Approximate values from a learned model (not simulated directly).

Compound & Symmetry & Case & Functional & Remark & Result \\
\hline
cubic CuLu$_{2}$O$_{4}$ & Fd$\bar{3}$m, No. 227 & vacancy on the O sublattice & ML-r2SCAN with HSE06 band edges & further charges may be stable & (+/0) donor level above the valence band 1.89 eV \\
Ti3SiC2 on AlGaAs2(110) & - & - & ML-r2SCAN & - & interfacial energy -0.59 J/m2 \\
cubic Nb$_{6}$CrBi & Pm$\bar{3}$, No. 200 & (210) surface plane & ML-r2SCAN & - & surface formation energy 2.09 J/m2 \\
film of YOF(0001) [R$\bar{3}$m] on NdRhO$_{3}$(100) [Pnma] & - & - & ML-r2SCAN+rVV10 & this method failed a lab check & separation work 1.25 J/m2 \\